Surrogate-model predictions

S_Te + V_Te complex in the 0 charge state in zinc-blende CdTe was studied in ML-r2SCAN, where its migration energy equals 1.58 eV.

Diffusing W interstitials in charge state 0 in GaAs (F-43m) (zinc-blende) was studied in ML-r2SCAN, where its hopping barrier for long-range diffusion equals 1.2 eV.